Machine-learning estimates, not calculations

- silicon, Pt on Si's site next to interstitial Ni: ML-HSE06 (remark: shallow levels aren't counted) thermodynamic 0/-1 level above the valence band 0.82 eV
- β-Ga2O3, nearest-neighbor pair of Sb in place of one Ga atom and a Ge_Ga substitution: surrogate HSE06 (remark: shallow levels aren't counted) E_C − ε(+3/+1) 1.15 eV
- baddeleyite-type HfO2, Na at an interstitial site paired with Sn at a site normally held by Hf at nearest-neighbour distance: estimated HSE06 pair binding energy (Sn_Hf(0) + Na_i(+1) → Sn_Hf–Na_i(+1)) 0.19 eV
- CdTe (space group F-43m), In_i in the +1 charge state, zinc-blende: ML-predicted r2SCAN migration barrier 0.85 eV
- beta-Si3N4 (space group P63/m), V_N defect paired with Hf at a site normally held by Si at nearest-neighbour distance: estimated HSE06 (remark: shallow levels aren't counted) -1/-2 level relative to the VBM 4.34 eV
- wurtzite GaN, 1NN complex of a single Mn interstitial with As substituting for N: ML-estimated HSE06 binding energy for As_N(0) + Mn_i(+1) → As_N–Mn_i(+1) 0.37 eV
- ZnS, mobile interstitial Cu, q = +2, zinc-blende: estimated r2SCAN migration enthalpy 0.58 eV
- zinc-blende GaAs (space group F-43m), Sb occupying one Ga site and a single As vacancy side by side: surrogate HSE06 (remark: shallow levels aren't counted) transition level above valence band (+3/+1) 0.23 eV
- rutile SnO2, P on O's site next to interstitial Cu: surrogate HSE06 stabilization energy of the pair in P_O(0) + Cu_i(+1) → P_O–Cu_i(+1) 0.89 eV
- alpha-Al2O3, Be on Al's site next to interstitial N: surrogate HSE06 neutral complex dissociation energy 2.98 eV
- α-quartz SiO2 (space group P3221), Mg_Si-O_i complex: ML-HSE06 (remark: shallow levels aren't counted) location of ε(-1/-2) above the valence band edge 4.4 eV
- 4H-SiC, Ag on Si's site next to C on Si's site: ML-predicted HSE06 complex binding energy with E_F at the valence band's top 0.65 eV
- TiO2, Au on interstitial sites in the -1 charge state, rutile: surrogate HSE06 kinetic barrier to long-range diffusion 1.1 eV
- La2O3 (space group P-3m1), Cl migration by the interstitial mechanism, hexagonal, charge +1: surrogate r2SCAN long-range migration barrier 1.2 eV
- germanium, C_Ge-N_i pair: estimated HSE06 binding energy (positive if they attract) (C_Ge(0) + N_i(+1) → C_Ge–N_i(+1)) 0.94 eV
- c-BN, La-on-B substitution in the first coordination shell of the C_i defect: ML-estimated HSE06 equilibrium binding energy at the valence band's top 0.62 eV
- zinc-blende InP, P on the In sublattice with Li on the In sublattice as its nearest neighbour: surrogate HSE06 (remark: shallow levels aren't counted) +1/0 level, VBM-referenced 0.04 eV
- baddeleyite (ZrO2), substitutional Sc on the Zr site in the first coordination shell of the P-on-Zr substitution: surrogate HSE06 binding energy when E_F lies at mid-gap 0.4 eV
- wurtzite AlN, In_Al-Si_Al complex: surrogate HSE06 association energy for In_Al(0) + Si_Al(-1) → In_Al–Si_Al(-1) 0.47 eV
- tetragonal SrTiO3 (space group I4/mcm), single La atom replacing Sr and one N atom in place of a host O atom on neighbouring sites: surrogate HSE06 energy gain upon La_Sr(+1) + N_O(+3) → La_Sr–N_O(+4) -0.13 eV
- TaN, Mg substituting N and migrating via a N vacancy, WC-type: estimated r2SCAN migration energy 4.52 eV
- Cu2O (space group Pn-3m), S_O-S_O pair: ML-HSE06 (remark: shallow levels aren't counted) +2/+1 thermodynamic level (from VBM) 0.31 eV
- cubic ZnSe, 1NN complex of an empty Se lattice site with one Cu atom in an interstitial position: ML-predicted HSE06 charge-conserving binding energy for v_Se(+2) + Cu_i(+1) → v_Se–Cu_i(+3) -0.47 eV
- bixbyite In2O3, interstitial F adjacent to In at an interstitial site: ML-predicted HSE06 energy gain upon F_i(-1) + In_i(+3) → F_i–In_i(+2) 1.51 eV
- C (space group Fd-3m), complex of the Ti_C substitutional defect and As on the C sublattice at nearest-neighbour separation: ML-HSE06 (remark: shallow levels aren't counted) thermodynamic +1/0 level above the valence band 2.77 eV
- zinc-blende SiGe (space group F-43m), Ge on Si's site next to P on Ge's site, an ordered alloy: ML-predicted HSE06 (remark: shallow levels aren't counted) transition level below conduction band (+1/0) 0.16 eV
- MgO (space group Fm-3m), interstitial Sn atom with charge 0, rock-salt: estimated r2SCAN migration barrier 0.62 eV
- hafnon, HfSiO4, -1 state of N atom at an interstitial site: estimated HSE06 kinetic barrier to long-range diffusion 1.41 eV
- wurtzite ZnO, C_O-Mg_Zn complex: estimated HSE06 binding energy with the Fermi level at the valence band's top 0.02 eV
- rutile GeO2 (space group P42/mnm), Se at an O site beside S in place of one O atom: ML-estimated HSE06 neutral complex dissociation energy 0.2 eV
- Hf0.5Zr0.5O2 in hafnia's polar orthorhombic form, with Hf and Zr in alternate (001) planes, 1NN complex of a single Hf vacancy with an extra Li atom between lattice sites: ML-predicted HSE06 binding energy evaluated at the conduction band's bottom 2.15 eV
- 2H-WSe2 (space group P63/mmc), In_W-H_i pair: estimated HSE06 defect-pair binding energy for In_W(-1) + H_i(+1) → In_W–H_i(0) 0.63 eV